Throughout this document, values are a machine-learned model's estimates of what the named functional would produce, not calculations or measurements. Some random noise has been added.

For the E_b for neutral pair from neutral constituents (positive = bound) for the zinc-oxygen pair (Zn_{Sn}–O_{i}) in rutile tin dioxide (No. 136), the estimated HSE06 value is about 0.84 eV.
Result for antimony on the Ge sublattice placed at the GdSi-on-Ge(110) interface (remark: an idealized interface), estimated r2SCAN level, segregation energy (minimum dopant energy over interface sites minus its energy within the semiconductor): -1.64 eV.
For the vacancy-dopant cluster binding energy (amount by which the neutral cluster lies below all its isolated neutral parts) of a vacant site bordered by one In and two Se in substitutional positions in diamond cubic silicon (Fd3̄m), estimated HSE06 yields 6.89 eV.
The table lists the estimated r2SCAN best-site segregation energy for the Pd2Ge (Fe2P type)/SiGe(001) heterointerface hosting one silver atom in an interstitial position (remark: an idealized interface) as -2.6 eV.
For a system consisting of a monovacancy with three Be and one In substituted in its first shell in silicon (remark: all defects neutral), the estimated HSE06 total cluster binding energy is 5.7 eV.
Here the interfacial segregation energy for nickel at an interstitial site at the boundary between Si(001) and a film of a-Zr0.6Tm0.4O1.54N0.17 (remark: an idealized interface; a learned potential made the glass) is given by estimated r2SCAN as about -1.67 eV.
Using estimated HSE06, we find that the Eb (> 0 is attractive) for neutral pair from neutral constituents for N on C's site next to W on Si's site in 3C-SiC (F-43m) is about 1.9 eV.
Property: impurity-modified work of separation; system: the Co(0001)/ScPO4(100) stack with sulfur at a dose of 1.2e15 cm^-2 between the layers (remark: this method failed a lab check: a work of adhesion's change between two substrates); estimated r2SCAN+rVV10 value: about 0.52 J/m^2.
At the estimated HSE06 level, the stepwise interstitial binding energy for interstitial scandium added to the vacancy-dopant cluster N2V in diamond cubic Si (remark: all defects neutral) is 4.1 eV.
For a system consisting of a Zr vacancy next to interstitial Ag (V(Zr)–Agᵢ) in HfZrO₄ (Pc, No. 7, an ordered alloy), the estimated HSE06 pairing energy (neutral defects, energy cost of separating the pair) is about 8.6 eV.
The estimated HSE06 number for the binding energy E<sub>b</sub> (neutral defects, positive = bound) of Te on O's site next to interstitial S in α-quartz SiO2 (P3221) is 0.6 eV.
The estimated r2SCAN functional places the bulk-to-interface transfer energy (dopant energy at the best interface site minus that in the semiconductor) for one oxygen atom in an interstitial position at the buried interface of a-Al2Ti2O7-covered Si(001) (remark: an idealized interface; a learned potential made the glass) at -1.2 eV.
The estimated HSE06 result for the trapping energy (energy released when the neutral cluster binds one more neutral interstitial) of interstitial silver bound to a complex of one vacancy and four In on adjoining lattice sites in diamond-cubic Ge (Fd-3m) is 1.6 eV.
For one lithium atom in an interstitial position in the interfacial region of TiN/Si(001) (remark: an idealized interface), the segregation energy (final minus initial energy as the dopant leaves the semiconductor interior for the best interface site) expected from estimated r2SCAN is about -1.2 eV.
Next is the As_{Sc}–Zr_{Sc} pair in cubic Sc2O3 (Ia-3, No. 206), where estimated HSE06 puts the binding energy Eb (neutral pair from neutral constituents, energy released on pairing) at about 1.05 eV.
Property: impurity-modified work of separation; system: an interface holding sulfur at an areal density of 8.1 nm^-2 between TiAl(101) and YF3(010) (remark: this method failed a lab check: a work of adhesion's change between two substrates); estimated r2SCAN+rVV10 value: 0.5 J/m^2.
Our estimated r2SCAN estimate of the relaxed work of separation (impurity left on the energetically preferred surface) for the K(110)/Ti-terminated Ti2AlN(0001) junction incorporating 9.6 atoms/nm² of boron (remark: not checked against measurements) is about 1.41 J/m^2.
